| compound | symmetry | case | theory | remark | result |
|---|---|---|---|---|---|
| β-Ga2O3 (100) contacted by LaRu2 | - | - | ML-r2SCAN | - | interfacial energy -3.15 J/m^2 |
| Ga2N4SiZn | I-42m, no. 121 | - | ML-r2SCAN | without LO-TO splitting | maximum zone-center phonon frequency (no LO-TO splitting) 812 cm⁻¹ |
| a-Zn0.6Dy0.4O0.87N0.22/GaN insulator-semiconductor interface | - | - | ML-r2SCAN with hybrid band edges | a learned potential made the glass; this method failed a lab check; 4f levels left out | conduction band offset of Zn0.6Dy0.4O0.87N0.22 with respect to GaN 0.02 eV |
| GeO8Ti3 | Immm, no. 71 | Ge_Ti + Ti_Ge antisite pair, charge: 0 | ML-r2SCAN | - | total energy change on exchanging the positions of two nearby atoms -0.28 eV |
| Nb | - | P at infinite dilution | ML-r2SCAN | - | solution energy referenced to the solute's elemental chemical potential -1.41 eV |
| Cu2Ga6Ir6Ni9Y3 | P63/mmc, no. 194 | - | ML-r2SCAN | - | predicted band-gap energy 0.00 eV |
| CuHfI6 | P21/c, no. 14 | - | ML-r2SCAN | - | bulk modulus 8.7 GPa |
| cubic TiC (100) on top of 4H SiC (11-20), coincidence cell 2 | - | - | ML-r2SCAN+rVV10 with HSE06 band edges | this method failed a lab check | electron barrier height 1.61 eV |